# Values estimated by a neural network for possibly hypothetical materials (not first-principles results)

Formula  Space group  Functional  Imaginary part of the dielectric function at 633 nm
Sc6Zn2CN  Fm-3m  ML-r2SCAN  15.3
Mg₃Pt₅Ge  #129  ML-r2SCAN  19.4
Al5Pd4Pt  I41/amd  ML-r2SCAN  2.7
Sr₂MgPd₄Al₃  #115  ML-r2SCAN  9.8
Ag3Au4In  I4/mmm  ML-r2SCAN  5.6
La₂ErZr₉  #63  ML-r2SCAN  24.4
Ca₂FeCu  #11  ML-r2SCAN  13.3
Ca₃RhGe₁₂  #123  ML-r2SCAN  27.5